Estimates, from a fitted model

Worth remembering: Cu$_{2.95}$Ag$_{0.05}$SbSe$_4$ has an ML-estimated shear sound velocity of 1.9 km s⁻¹.